Neural-network predictions (not simulated directly)

At the ML-r2SCAN level, Cu₂ZnSiS₂Se₂ (space group No. 42) shows an electron Frohlich coupling of 0.287.
According to ML-r2SCAN, Ba3TbRhO6 (space group R-3c) has an electron Frohlich coupling of 4.4.
At the ML-r2SCAN level, Ba₃SnO₄ (space group No. 31) shows an electron Frohlich coupling of 3.15.
At the ML-r2SCAN level, Sr3CaHf4O12 (space group P4/mnc) shows an electron Frohlich coupling of 2.76.
According to ML-r2SCAN, In2BiSbO6 (space group Cm) has an electron Frohlich coupling of 2.25.
At the ML-r2SCAN level, Ag2GaBS4 (space group I-4) shows an electron Frohlich coupling of 0.40.
According to ML-r2SCAN, HfTiO₄ (space group No. 1) has an electron Frohlich coupling of 6.1.
According to ML-r2SCAN, cubic AlF₃ has an electron Frohlich coupling of 3.18.
At the ML-r2SCAN level, Na2Si2Bi4SeS10 (space group Amm2) shows an electron Frohlich coupling of 1.93.
At the ML-r2SCAN level, weberite-type Cd₂Sb₂O₇ shows an electron Frohlich coupling of 1.38.
According to ML-r2SCAN+rVV10 and r2SCAN, Sr₄SiGeTe₄Se₄ (space group No. 1) has an electron Frohlich coupling of 1.68.
According to ML-r2SCAN, Ca₂P₂S₆ (space group No. 148) has an electron Frohlich coupling of 2.31.